Surrogate-model predictions

TaB(010) [Cmcm]/La2O3(110) [Ia-3]
functional: ML-predicted r2SCAN+rVV10
remark: this method failed a lab check: work of separation
work of separation W_sep: 1.79 J m-2

Ti2AlN(0001) [P6_3/mmc]/LiC(011) [Immm]
functional: ML-predicted r2SCAN+rVV10
remark: this method failed a lab check: work of separation
work of separation W_sep: 2.53 J m-2

Rh2P(111) [Fm-3m]/LaGa2(10-11) [P6/mmm]
functional: ML-predicted r2SCAN+rVV10
work of separation W_sep: 2.39 J m-2

Co(0001) [P6_3/mmc]/ZnSiN2(100) [Pna2_1]
functional: ML-predicted r2SCAN+rVV10
remark: this method failed a lab check: work of separation
work of separation W_sep: 2.51 J m-2

RhSi(100) [P2_13]/Nb3Se4(10-10) [P6_3/m]
functional: ML-predicted r2SCAN+rVV10
work of separation W_sep: 1.56 J m-2

P-3m1 MgCl2(0001) on Cmcm InBr(010)
functional: ML-predicted r2SCAN+rVV10
work of separation W_sep: 0.2 J m-2

As2S3(010) [P2_1/c]/K2Te(110) [Fm-3m]
functional: ML-predicted r2SCAN+rVV10
work of separation W_sep: 0.35 J m-2

Pnma NdScO3(001) on R3m BaTiO3(11-20)
functional: ML-predicted r2SCAN+rVV10
work of separation W_sep: 2.85 J m-2

La(111) bonded to HfGeO4(112)
functional: ML-predicted r2SCAN+rVV10
remark: this method failed a lab check: a work of adhesion's change between two substrates
work of separation W_sep: 2.84 J m-2

BPO4(100) [I-4]/NaI(110) [Fm-3m]
functional: ML-predicted r2SCAN+rVV10
work of separation W_sep: 0.42 J m-2

CuAl(11-2) [C2/m]/MgPd(110) [Pm-3m]
functional: ML-predicted r2SCAN+rVV10
work of separation W_sep: 2.68 J m-2

MoN(11-20) [P6_3mc]/LaCd(111) [Pm-3m]
functional: ML-predicted r2SCAN+rVV10
work of separation W_sep: 3.01 J m-2

P63/mmc C(0001) on Cmcm TaB(010)
functional: ML-predicted r2SCAN+rVV10
work of separation W_sep: 1.66 J m-2

W2C(101) [Pbcn]/VB(010) [Cmcm]
functional: ML-predicted r2SCAN+rVV10
work of separation W_sep: 6.19 J m-2

HfB12(100) [Fm-3m]/Ti2GaC(0001) [P6_3/mmc]
functional: ML-predicted r2SCAN+rVV10
work of separation W_sep: 5.23 J m-2

Co(0001) bonded to polar orthorhombic hafnia-type HfO2(100)
functional: ML-predicted r2SCAN+rVV10
remark: this method failed a lab check: a work of adhesion's change between two substrates
work of separation W_sep: 1.44 J m-2